{"compound": "Ta2TiNi2SnPt2", "space_group": "Pca21", "method": "ML-DFT (r2SCAN)", "rigidity modulus [GPa]": 64}
{"compound": "crystalline MoScN2/a-Al2O3 stack, with 2 O/nm² at the interface", "method": "ML-DFT (r2SCAN)", "remark": "a learned potential made the glass", "work per unit area to separate the interface without relaxation [J/m2]": 3.16}
{"compound": "LaScO3", "space_group": "R-3c", "method": "ML-r2SCAN+rVV10", "estimated energy band gap [eV]": 4.56}
{"compound": "C17H13F4NOS", "space_group": "P-1", "method": "ML-r2SCAN+rVV10", "conduction-band effective mass [m0]": 7.1}
{"compound": "orthorhombic C9H9NO2", "space_group": "Pnma", "method": "ML-DFT (r2SCAN)", "rigidity modulus [GPa]": 5.3}
{"compound": "trigonal LaYAl2Te6", "space_group": "P-31c", "method": "ML-DFT (r2SCAN)", "electronic dielectric permittivity ε_el (r2SCAN meta-GGA)": 6.59}
{"compound": "Ba2BeP2", "space_group": "Ibam", "system": "P migration by the interstitial mechanism, path: the easiest", "method": "ML-HSE06 on a learned potential's paths", "migration energy [eV]": 0.73}
{"compound": "Ge2TeS", "space_group": "Pmc21", "method": "ML-DFT (r2SCAN)", "estimated energy band gap [eV]": 0.50}
{"compound": "junction between In0.5625Al0.4375As0.4375P0.5625 and GaAs on a (001) InP substrate", "method": "ML-HSE06 + SOC", "remark": "this method failed a lab check", "E_c(GaAs) - E_c(In0.5625Al0.4375As0.4375P0.5625) [eV]": -0.45}
{"compound": "junction between Sn0.125Ge0.875 and Ge0.5Si0.5 on a (001) InP substrate", "method": "ML-HSE06 + SOC", "remark": "this method failed a lab check", "E_v(Ge0.875Sn0.125) - E_v(Si0.5Ge0.5) [eV]": 0.28}
{"compound": "orthorhombic AgCoPdO4", "space_group": "Imma", "method": "ML-r2SCAN+U", "estimated energy band gap [eV]": 0.65}
{"compound": "trigonal InPbTa6Cl18", "space_group": "P-31c", "method": "ML-DFT (r2SCAN)", "estimated energy band gap [eV]": 0.37}
{"compound": "film of a-Ac0.9In0.1O1.5 on ML WSe2", "method": "ML-r2SCAN with hybrid band edges", "remark": "a learned potential made the glass; this method failed a lab check", "conduction-band offset ΔE_c (Ac0.9In0.1O1.5 minus WSe2) [eV]": 2.32}
{"compound": "monoclinic BaYAs2Te6", "space_group": "P2_1/c", "method": "ML-r2SCAN+rVV10", "effective hole mass [m0]": 0.94}
{"compound": "melt-quenched amorphous Ca-Si-Al-O (cation ratio Ca:Si:Al = 37:34:29)", "method": "ML-r2SCAN+rVV10", "remark": "a learned potential made the glass", "formation energy E_f [eV/atom]": -3.23}
{"compound": "tetragonal Zr2Sn", "space_group": "I4/mmm", "method": "ML-DFT (r2SCAN)", "rigidity modulus [GPa]": 38.3}
{"compound": "junction between β-Al0.75In0.5Ga0.75O3 and β-Ga1.25Al0.75O3 on a (−201) β-Al0.5Ga1.5O3 substrate", "method": "an ML model of a dielectric-dependent hybrid + SOC", "remark": "this method failed a lab check", "E_v(β-Al0.75In0.5Ga0.75O3) - E_v(β-Al0.75Ga1.25O3) [eV]": 0.47}
{"compound": "junction between SrHfO3 and Ca0.5Ba0.5HfO3 on a (001) BiIn0.75Lu0.25O3 substrate", "method": "an ML model of a dielectric-dependent hybrid + SOC", "remark": "this method failed a lab check", "E_c(Ba0.5Ca0.5HfO3) - E_c(SrHfO3) [eV]": -0.43}
{"compound": "monoclinic AgClF", "space_group": "C2/c", "method": "ML-DFT (r2SCAN)", "conduction-band effective mass [m0]": 1.02}
{"compound": "BaZn9Si4", "space_group": "I4/mcm", "method": "ML-DFT (r2SCAN)", "rigidity modulus [GPa]": 47.0}
{"compound": "Rh(111) on HfGeO4(001) (scheelite structure)", "method": "ML-r2SCAN+rVV10 with HSE06 band edges", "barrier height Φ_Bn [eV]": 2.33}
{"compound": "Y2InTe4", "space_group": "Fd-3m", "system": "(111) surface", "method": "ML-r2SCAN+rVV10", "surface energy σ [J/m2]": 0.43}
{"compound": "amorphous Hf66Zr28Ca6 oxide", "method": "ML-r2SCAN with HSE06's shift", "remark": "a learned potential made the glass; this method failed a lab check", "estimated band gap energy by the Tauc method [eV]": 5.31}
{"compound": "monoclinic LaAgZnAs2", "space_group": "P2_1/m", "method": "ML-DFT (r2SCAN)", "static dielectric constant": 29.2}
{"compound": "orthorhombic CaHgSi2P4", "space_group": "Iba2", "method": "ML-r2SCAN+rVV10", "average linear thermal expansion coefficient at 300 K [10⁻⁶/K]": 8.0}
{"compound": "bilayer ScCl3 (space group 12)", "method": "ML-r2SCAN+rVV10", "remark": "this method failed a lab check", "W_sep [J/m2]": 0.162}
{"compound": "LaNiTe2", "space_group": "Amm2", "system": "neutral Te vacancy, Te-rich", "method": "ML-DFT (r2SCAN)", "E_f [eV]": 2.10}
{"compound": "tetragonal Ni4ReAlGe", "space_group": "P4/mmm", "system": "(101) face", "method": "ML-DFT (r2SCAN)", "surface energy σ [J/m2]": 2.04}
{"compound": "orthorhombic SnCuScTe2Se", "space_group": "Cmcm", "system": "Cu vacancy (v_Cu) diffusion, ion charge: 1, path: the easiest", "method": "ML-r2SCAN+rVV10 on a learned potential's paths", "migration energy [eV]": 0.70}
{"compound": "Sb2Sn", "space_group": "Pnma", "system": "(100) surface", "method": "ML-DFT (r2SCAN)", "surface energy σ [J/m2]": 0.23}
{"compound": "monoclinic ordered Zn1.2Cd0.8InTe2As", "space_group": "C2/m", "method": "ML-DFT (r2SCAN)", "electronic dielectric permittivity ε_el (r2SCAN meta-GGA)": 9.8}
{"compound": "melt-quenched amorphous Si24.2Al13.6O49.2N13.1", "method": "ML-r2SCAN+rVV10", "remark": "a learned potential made the glass", "density [g/cm³]": 2.69}